Learned estimates of DFT results for known or invented materials:

Task: estimate the ML-r²SCAN+rVV10 result for LiI(110) (Fm-3m)/Bi2Te3(0001) (R-3m).
Answer: interface dipole (ID) 0.08 eV

Q: What does ML-r²SCAN+rVV10 give for Rb2S(110) (Fm-3m)/SiO2(01-11) (P3_221), fit 2?
A: The interface dipole (ID) is -2.86 eV.

Q: What does ML-r²SCAN+rVV10 give for Sr2Nb2O7(010) (Cmc2_1)/ZnGeAs2(100) (I-42d), fit 2?
A: The interface dipole (ID) is -0.90 eV.

Task: estimate the ML-r²SCAN+rVV10 result for HoMg(110) (Pm-3m)/Sr4As2O(001) (I4/mmm), fit 2.
Answer: interface dipole (ID) 1.86 eV

Q: What does ML-r²SCAN+rVV10 give for Rb2PtC2(11-20) (P-3m1)/Al6Ge5(10-11) (R-3c)?
A: The interface dipole (ID) is -2.30 eV.

Task: estimate the ML-r²SCAN+rVV10 result for Fm-3m CsH(100) on Fm-3m KH(100).
Answer: interface dipole (ID) -0.32 eV

Q: What does ML-r²SCAN+rVV10 give for SrHfO3(001) (Pnma)/Ag2BaSnSe4(010) (I222)?
A: The interface dipole (ID) is -0.72 eV.

Task: estimate the ML-r²SCAN+rVV10 result for C2/m NbAs2(001) on P-421m AgYTe2(001), fit 2.
Answer: interface dipole (ID) -0.14 eV

Q: What does ML-r²SCAN+rVV10 give for ScB2(10-11) (P6/mmm)/Sb2Te3(0001) (R-3m)?
A: The interface dipole (ID) is -0.65 eV.

Task: estimate the ML-r²SCAN+rVV10 result for TaSi2(10-10) (P6_422)/CdAs2O6(10-10) (P-31m).
Answer: interface dipole (ID) -2.25 eV

Task: estimate the ML-r²SCAN+rVV10 result for YNiSb(110) (F-43m)/BaTiO3(11-20) (R3m), fit 2.
Answer: interface dipole (ID) 0.21 eV

Q: What does ML-r²SCAN+rVV10 give for Ti3O(0001) (P-31c)/GaAs(111)B (F-43m), fit 2?
A: The interface dipole (ID) is -0.49 eV.

Task: estimate the ML-r²SCAN+rVV10 result for Pt(100) (Fm-3m)/BaTiO3(11-20) (R3m).
Answer: interface dipole (ID) 1.54 eV

Q: What does ML-r²SCAN+rVV10 give for TcP3(100) (Pnma)/CaHI(001) (P4/nmm)?
A: The interface dipole (ID) is 0.40 eV.

Q: What does ML-r²SCAN+rVV10 give for P-421m BaSe3(100) on Pnnm InS(100)?
A: The interface dipole (ID) is -0.68 eV.

Task: estimate the ML-r²SCAN+rVV10 result for Pnma BaCl2(101) on Pnnm RuSb2(110).
Answer: interface dipole (ID) 0.05 eV

Q: What does ML-r²SCAN+rVV10 give for LiF(100) (Fm-3m)/PtS(101) (P4_2/mmc)?
A: The interface dipole (ID) is -1.15 eV.

Q: What does ML-r²SCAN+rVV10 give for Ge2ON2(100) (Cmc2_1)/MoS2(0001) (R3m)?
A: The interface dipole (ID) is 2.06 eV.

Task: estimate the ML-r²SCAN+rVV10 result for P4/nmm BiOBr(001) on P4/nmm PrOCl(001).
Answer: interface dipole (ID) -0.25 eV

Q: What does ML-r²SCAN+rVV10 give for AgCl(110) (Fm-3m)/SnO2(100) (P4_2/mnm)?
A: The interface dipole (ID) is -0.58 eV.

Task: estimate the ML-r²SCAN+rVV10 result for Fm-3m Co2FeGa(110) on Pmn21 Cu2CdSiS4(010).
Answer: interface dipole (ID) 0.18 eV

Q: What does ML-r²SCAN+rVV10 give for NbRu(101) (P4/mmm)/NaCl(100) (Fm-3m), fit 2?
A: The interface dipole (ID) is 1.88 eV.

Q: What does ML-r²SCAN+rVV10 give for ZnP2(001) (P4_32_12)/KHgF3(110) (Pm-3m)?
A: The interface dipole (ID) is -0.64 eV.

Task: estimate the ML-r²SCAN+rVV10 result for ScSb(100) (Fm-3m)/Cu2ZnGeS4(110) (I-42m).
Answer: interface dipole (ID) -0.64 eV

Q: What does ML-r²SCAN+rVV10 give for IrO2(110) (P4_2/mnm)/BaF2(111) (Fm-3m), fit 3?
A: The interface dipole (ID) is 1.77 eV.

Task: estimate the ML-r²SCAN+rVV10 result for Fd-3m ZrMo2(111) on P63mc InN(10-10).
Answer: interface dipole (ID) -0.28 eV

Q: What does ML-r²SCAN+rVV10 give for TiSi2(001) (Fddd)/YScO3(100) (Pnma)?
A: The interface dipole (ID) is 0.80 eV.

Q: What does ML-r²SCAN+rVV10 give for Bi(01-12) (R-3m)/GaSb(110) (F-43m), fit 2?
A: The interface dipole (ID) is -0.42 eV.

Task: estimate the ML-r²SCAN+rVV10 result for RhTe(10-10) (P6_3/mmc)/Sr2PdO3(001) (Immm).
Answer: interface dipole (ID) 1.77 eV

Task: estimate the ML-r²SCAN+rVV10 result for Fm-3m Mg2Sn(110) on Ibam Ba2ZnAs2(010).
Answer: interface dipole (ID) 1.74 eV

Task: estimate the ML-r²SCAN+rVV10 result for W(100) (Pm-3n)/AgYTe2(001) (P-42_1m).
Answer: interface dipole (ID) 0.87 eV

Task: estimate the ML-r²SCAN+rVV10 result for Co2FeSi(111) (Fm-3m)/MgF2(100) (P4_2/mnm).
Answer: interface dipole (ID) -0.22 eV